crystal	space group	case	functional	remark	result
Lu4SeI3BrO3	P4/nmm	-	ML-r2SCAN+rVV10 shifted to the HSE06 gap	-	static electronic birefringence 0.113
Ca12SnCO16	Pm	neutral Sn vacancy, Sn-rich	ML-r2SCAN	-	net moment change 0.66 μB
non-crystalline MgAlHfO<sub>x</sub> (Mg:Al:Hf = 37:34:29)	-	-	ML-r2SCAN with HSE06's shift	a learned potential made the glass; this method failed a lab check	n(633 nm) 1.823
Pd4Zn5Au	P4/mmm	-	ML-r2SCAN	-	imaginary part of the relative permittivity at 633 nm 7.8